# Learned estimates of DFT results for real and hypothetical materials (not first-principles results)

NiIn2O4 (Pbcm, No. 57), O vacancy migration, ion charge: -2, path: the easiest by ML-r2SCAN on a learned potential's paths => migration barrier 0.81 eV
CaS (Fm-3m, No. 225), S vacancy migration, ion charge: -2, path: the easiest by ML-r2SCAN on a learned potential's paths => migration barrier 2.08 eV
Mn8S7Se (P21/m), Se migration by the interstitial mechanism, path: the easiest by ML-r2SCAN+rVV10 on a learned potential's paths => migration barrier 0.51 eV
PoSe2 (P-3m1, No. 164), Se vacancy migration, path: the easiest by ML-r2SCAN+rVV10 on a learned potential's paths => migration barrier 1.04 eV
Ba4HfZr3O12 (I4mm, No. 107), Ba vacancy migration, ion charge: 2, path: the easiest by ML-HSE06 on a learned potential's paths => migration barrier 3.72 eV
BiInO4 (Cmmm, No. 65), In vacancy migration, ion charge: 2, path: the easiest by ML-r2SCAN on a learned potential's paths => migration barrier 2.10 eV
Ca2CdIrO6 (R-3, No. 148), Ir vacancy migration, ion charge: 2, path: the easiest by ML-r2SCAN on a learned potential's paths => migration barrier 2.54 eV
Nb4Mn3Ru (Pmmm), Ru migration by the interstitial mechanism, path: the easiest by ML-r2SCAN on a learned potential's paths => migration barrier 0.64 eV
La2TiO2 (I4/mmm, No. 139), O vacancy migration, path: the easiest by ML-r2SCAN on a learned potential's paths => migration barrier 1.83 eV
pyrochlore ruthenate Eu2Ru2O7, Eu vacancy migration, ion charge: 2, path: the easiest by ML-r2SCAN on a learned potential's paths => migration barrier 2.30 eV
TaN (P-6m2), N migration by the vacancy mechanism, path: the easiest by ML-r2SCAN on a learned potential's paths => migration barrier 4.25 eV
Na3ScGa3Fe2S10 (P21, No. 4), Fe vacancy migration, ion charge: 2, path: the easiest by ML-r2SCAN+rVV10 on a learned potential's paths => migration barrier 0.98 eV
aeschynite-type CaNb2O6, O vacancy migration, ion charge: -2, path: the easiest by ML-HSE06 on a learned potential's paths => migration barrier 0.81 eV
CaSnGe2Se4 (P4/mmm, No. 123), Se vacancy migration, path: the easiest by ML-r2SCAN+rVV10 on a learned potential's paths => migration barrier 0.93 eV
YScO3 (Ibca, No. 73), O vacancy migration, ion charge: -2, path: the easiest by ML-r2SCAN on a learned potential's paths => migration barrier 0.85 eV
ordered AlP0.25As0.75 (P-43m, No. 215), diffusion of interstitial Al, ion charge: 3, path: the easiest by ML-HSE06 on a learned potential's paths => migration barrier 1.23 eV
Mg2MoIrPd2O8 (P4mm, No. 99), diffusion of interstitial O, ion charge: -2, path: the easiest by ML-r2SCAN+U on a learned potential's paths => migration barrier 0.86 eV
Gd3MnAlS7 (P63, No. 173), Mn vacancy migration, ion charge: 1, path: the easiest by ML-r2SCAN on a learned potential's paths => migration barrier 1.04 eV
BaCuScTe2Se (Cmcm, No. 63), diffusion of interstitial Cu, ion charge: 1, path: the easiest by ML-HSE06 on a learned potential's paths => migration barrier 0.46 eV
Ba6Pd3O (Cmc21, No. 36), O vacancy migration, path: the easiest by ML-r2SCAN on a learned potential's paths => migration barrier 1.66 eV
La3Cu2Ga (P4/mmm, No. 123), La vacancy migration, path: the easiest by ML-r2SCAN on a learned potential's paths => migration barrier 0.50 eV
pyrochlore La2Ce2O7, O vacancy migration, ion charge: 2, path: the easiest by ML-r2SCAN on a learned potential's paths => migration barrier 0.62 eV
ZnZrN2 (I-42d, No. 122), Zn vacancy migration, ion charge: 2, path: the easiest by ML-HSE06 on a learned potential's paths => migration barrier 1.32 eV
Sr2AlTaO6 (Fm-3m, No. 225), O vacancy migration, ion charge: -2, path: the easiest by ML-r2SCAN on a learned potential's paths => migration barrier 0.94 eV
Zr2NbS6 (C2/m), S migration by the vacancy mechanism, path: the easiest by ML-r2SCAN+rVV10 on a learned potential's paths => migration barrier 1.07 eV
Li7Y3CrSb3S14 (Imma, No. 74), Y vacancy migration, ion charge: 2, path: the easiest by ML-HSE06 on a learned potential's paths => migration barrier 1.73 eV
Cu2HgTiS4 (P-42m, No. 111), S vacancy migration, ion charge: -2, path: the easiest by ML-HSE06 on a learned potential's paths => migration barrier 0.90 eV
CaAg2O4 (I41/a, No. 88), O vacancy migration, ion charge: -2, path: the easiest by ML-HSE06 on a learned potential's paths => migration barrier 1.34 eV
Co2ZnGeSe4 (I-4, No. 82), Co vacancy migration, path: the easiest by ML-r2SCAN+rVV10 on a learned potential's paths => migration barrier 1.07 eV
Nb2Se3 (C2/m, No. 12), diffusion of interstitial Se, path: the easiest by ML-r2SCAN+rVV10 on a learned potential's paths => migration barrier 0.40 eV
Zr2TaN (Immm), N migration by the interstitial mechanism, path: the easiest by ML-r2SCAN on a learned potential's paths => migration barrier 1.78 eV
CsZrSe2F (P21/m, No. 11), diffusion of interstitial Cs, ion charge: 1, path: the easiest by ML-HSE06 on a learned potential's paths => migration barrier 0.25 eV